Surrogate-model predictions

According to estimated HSE06 hybrid DFT, the complex formed by Ti substituting for Zr and Ti substituting for Zr (Ti_Zr–Ti_Zr) in monoclinic zirconia (remark: shallow levels aren't counted) has a transition level above valence band (+2/+1) of 0.25 eV.

At the surrogate HSE06 hybrid DFT level, the complex formed by a C monovacancy and F at an interstitial site (V_C–Fᵢ) in 4H-silicon carbide in P6₃mc, #186 (remark: shallow levels aren't counted) shows a transition level below conduction band (+2/+1) of 2.64 eV.

At the ML-estimated HSE06 hybrid DFT level, the complex formed by O substituting for N and Ta substituting for B (O_N–Ta_B) in c-boron nitride shows a binding energy (positive if they attract) (between neutral defects) of 2.6 eV.

According to surrogate HSE06 hybrid DFT, the complex formed by an Al-on-La antisite and Cl at an interstitial site (Al_La–Clᵢ) in rhombohedral perovskite lanthanum aluminate (remark: shallow levels aren't counted) has a transition level above valence band (+1/0) of 2.11 eV.

At the ML-predicted HSE06 hybrid DFT level, Cd on Ga's site next to Si on Ga's site in zinc-blende GaAs in F-43m shows a binding energy (positive if they attract) (between neutral defects) of 1.69 eV.

At the ML-predicted HSE06 hybrid DFT level, the complex formed by Si substituting for O and interstitial O (Si_O–Oᵢ) in monoclinic hafnium oxide (remark: shallow levels aren't counted) shows a transition level below conduction band (0/-2) of 1.9 eV.

According to ML-HSE06 hybrid DFT, the complex formed by W substituting for Ti and F at an interstitial site (W_Ti–Fᵢ) in rutile (titanium dioxide) (remark: shallow levels aren't counted) has a transition level above valence band (+2/+1) of 0.53 eV.

According to ML-estimated HSE06 hybrid DFT, the complex formed by Fe substituting for Si and Li substituting for Si (Fe_Si–Li_Si) in alpha-quartz silica has a binding energy (positive if they attract) (Fe_Si(-1) + Li_Si(-1) → Fe_Si–Li_Si(-2)) of 0.54 eV.

At the ML-estimated HSE06 hybrid DFT level, the complex formed by Ca substituting for Y and P substituting for O (Ca_Y–P_O) in cubic yttrium oxide shows a binding energy (positive if they attract) (between neutral defects) of 2.66 eV.

According to ML-HSE06 hybrid DFT, the complex formed by Ga substituting for In and Si substituting for O (Ga_In–Si_O) in bixbyite indium oxide in Ia3̄, #206 has a binding energy (positive if they attract) (Ga_In(0) + Si_O(+6) → Ga_In–Si_O(+6)) of 1.43 eV.

According to ML-predicted HSE06 hybrid DFT, the complex formed by Sn substituting for Mg and N at an interstitial site (Sn_Mg–Nᵢ) in rock-salt magnesium oxide has a binding energy (positive if they attract) (Sn_Mg(+2) + N_i(0) → Sn_Mg–N_i(+2)) of 0.12 eV.

According to surrogate HSE06 hybrid DFT, the complex formed by a substitutional O impurity and interstitial C (O_C–Cᵢ) in diamond (carbon) has a binding energy (positive if they attract) (O_C(+1) + C_i(+1) → O_C–C_i(+2)) of 3.81 eV.